ML estimates for materials that may not exist (not simulated directly).

At the ML-r²SCAN+U level, AgCo(SO4)2 (C2/m) shows a largest sphere-integrated spin magnetic moment of 2.83 Bohr magnetons.